PdHf7O16 (space group P63mc) was studied in ML-r2SCAN meta-GGA, where its mean κ_lat at 300 K with no phonon–isotope scattering (r2SCAN phonon BTE) equals 3.24 W/m·K.

Within ML-r2SCAN+rVV10, trigonal CsNaLiSb (cesium sodium lithium antimonide) (space group P-3m1, No. 164) (temperature: 300) is found to have a mean κ_lat at 300 K with no phonon–isotope scattering (r2SCAN phonon BTE) of 1.35 W/m·K.

Within ML-r2SCAN meta-GGA, orthorhombic intermetallic CsSnBi (space group C2221, No. 20) (temperature: 300) is found to have a mean κ_lat at 300 K with no phonon–isotope scattering (r2SCAN phonon BTE) of 0.240 W/m·K.

Within ML-r2SCAN+rVV10, orthorhombic Bi2OTe2 (space group Cmm2, No. 35) (for T = 300 K) is found to have a κ_lat without phonon-isotope scattering of 1.26 W/m·K.

triclinic C14H17N3O4 (space group P-1, No. 2) was studied in ML-r2SCAN meta-GGA, where its mean κ_lat at 300 K with no phonon–isotope scattering (r2SCAN phonon BTE) equals 1.53 W/m·K.

Within ML-r2SCAN meta-GGA, tetragonal ordered ZnTe0.25S0.75 (space group I-42m, No. 121) (temperature: 300) is found to have a mean κ_lat at 300 K with no phonon–isotope scattering (r2SCAN phonon BTE) of 16.1 W/m·K.

Within ML-r2SCAN+rVV10, monoclinic Ag2Cs4GeS7Te2 (space group Cm, No. 8) (temperature: 300) is found to have a mean κ_lat at 300 K with no phonon–isotope scattering (r2SCAN phonon BTE) of 0.35 W/m·K.

orthorhombic NaScZrO4 (sodium scandium zirconium oxide) (space group Pmc21, No. 26) (for T = 300 K) was studied in ML-r2SCAN meta-GGA, where its κ_lat without phonon-isotope scattering equals 4.6 W/m·K.

Within ML-r2SCAN meta-GGA, K2Ba3Nb2Mo2O15 (space group P-1) (temperature: 300) is found to have a mean κ_lat at 300 K with no phonon–isotope scattering (r2SCAN phonon BTE) of 0.85 W/m·K.

orthorhombic Rb3TaO4 (rubidium tantalum oxide) (space group Pnma, No. 62) (for T = 300 K) was studied in ML-r2SCAN+rVV10, where its κ_lat without phonon-isotope scattering equals 0.66 W/m·K.

GaSbTe (space group Pnma) (temperature: 300) was studied in ML-r2SCAN meta-GGA, where its mean κ_lat at 300 K with no phonon–isotope scattering (r2SCAN phonon BTE) equals 5.0 W/m·K.

Within ML-r2SCAN+rVV10, tetragonal MgHgZn2Te4 (magnesium mercury zinc telluride) (space group I-42m, No. 121) is found to have a mean κ_lat at 300 K with no phonon–isotope scattering (r2SCAN phonon BTE) of 2.42 W/m·K.

Within ML-r2SCAN+rVV10, TiSnO3 (space group P21/m) (at 300 K) is found to have a κ_lat without phonon-isotope scattering of 3.9 W/m·K.

Ag2BaSiSe4 (space group Pc) (temperature: 300) was studied in ML-r2SCAN meta-GGA, where its mean κ_lat at 300 K with no phonon–isotope scattering (r2SCAN phonon BTE) equals 0.300 W/m·K.

Within ML-r2SCAN meta-GGA, monoclinic Ag3Cs3STe8Zn3 (space group C2/m, No. 12) is found to have a mean κ_lat at 300 K with no phonon–isotope scattering (r2SCAN phonon BTE) of 0.35 W/m·K.

K3LiNp2Se6 (space group C2/m) (temperature: 300) was studied in ML-r2SCAN+rVV10, where its mean κ_lat at 300 K with no phonon–isotope scattering (r2SCAN phonon BTE) equals 1.62 W/m·K.